ML-r2SCAN predicts that MnTaVSe4 (Cm) has a 33 component of the elastic stiffness tensor in Voigt notation of 131 GPa.